Calculated results with some random noise added

With approximate HSE06, we obtain for a single O vacancy with Al at a site normally held by Hf as its nearest neighbour in ferroelectric orthorhombic HfO2 an equilibrium binding energy at the conduction band's bottom of -0.21 eV.